{"compound": "Cr3Tc2B5Ir3Pt11", "space_group": "P2/m", "method": "ML-r²SCAN+rVV10", "heat of formation [eV per atom]": -0.30}
{"compound": "Sn2Ru3Sc", "space_group": "P-3m1", "method": "ML-r²SCAN", "bulk modulus [GPa]": 191}
{"compound": "BaPd2Ga", "space_group": "R-3m", "system": "(01-18) surface", "method": "ML-r²SCAN", "surface energy σ [J/m^2]": 0.81}
{"compound": "AgPHfS3", "space_group": "C2", "method": "ML-r²SCAN", "clamped-ion dielectric permittivity ε(∞)": 8.5}
{"compound": "SbAsTe3", "space_group": "P31c", "method": "ML-r²SCAN", "high-frequency dielectric constant ε∞ (r2SCAN)": 31.7}
{"compound": "SrTe2F10", "space_group": "C2/c", "system": "Li on Sr's site, in the growth that favours it most", "method": "ML-r²SCAN+rVV10 with HSE06 band edges", "remark": "further charges may be stable", "energy of defect formation with the Fermi level at the gap centre [eV]": 0.16}
{"compound": "InUF6", "space_group": "Ia-3", "method": "ML-HSE06", "estimated VBM–CBM gap [eV]": 3.10}
{"compound": "Pb2MnWO6", "space_group": "Fm-3m", "system": "(111) surface", "method": "ML-r²SCAN+U", "ionization potential (IP) [eV]": 4.27}
{"compound": "SnBaF6", "space_group": "R-3", "system": "neutral tin vacancy defect, Sn-rich limit", "method": "ML-r²SCAN", "defect formation enthalpy ΔHf [eV]": 15.02}
{"compound": "amorphous Hf44Y30Al26 oxide", "method": "ML-r²SCAN+rVV10", "remark": "a learned potential made the glass", "tensile modulus [GPa]": 137}
{"compound": "Zr9V2Zn6Co2Pt", "space_group": "Pmma", "system": "(001) surface", "method": "ML-r²SCAN", "adsorption energy E_ads of H at the r2SCAN level [eV]": -1.00}
{"compound": "Al2ScBiO6", "space_group": "R3", "method": "ML-r²SCAN", "hole mass [m₀]": 2.49}
{"compound": "ordered Ge0.125Si0.875O2", "space_group": "Immm", "method": "ML-r²SCANh", "remark": "without LO-TO splitting", "highest Γ-point phonon frequency [1/cm]": 966}
{"compound": "β-(AlxGa1−x)2O3 (x = 0.25)/β-Al1.25In0.25Ga0.5O3 (substrate: β-AlIn0.25Ga0.75O3(001))", "method": "an ML model of a dielectric-dependent hybrid + SOC", "remark": "this method failed a lab check", "Ec(second layer) - Ec(first layer) [eV]": 0.27}
{"compound": "Al6Ge5 (10-11) on top of hexagonal BN (0001)", "method": "ML-r²SCAN+rVV10 with HSE06 band edges", "Ev(film) - Ev(substrate) [eV]": 2.61}
{"compound": "C2H8CdCl3B", "space_group": "P2_1/c", "method": "ML-r²SCAN+rVV10", "electron band mass [m₀]": 0.89}